Machine-learning estimates, not calculations

In(001) [I4/mmm] deposited on AgSbF6(100) [Ia-3] | ML-estimated r²SCAN+rVV10 (remark: this method failed a lab check: work of separation) | work of separation 1 J/m²